Surrogate-model predictions

Compound & Case & Method & Binding energy (positive if they attract) (Lu_Hf(-1) + C_i(+4) → Lu_Hf–C_i(+3)) [eV] \\
\hline
ferroelectric orthorhombic hafnium oxide & Cᵢ-Lu_Hf & ML-estimated HSE06 & 0.99 \\